Estimated by a model fitted to DFT

Ca-ended CaZrO3(010)–Pb(111) interface / ML-predicted r2SCAN+rVV10 (remark: this method failed a lab check: a work of adhesion's change between two substrates) / work of separation 0.56 J m⁻²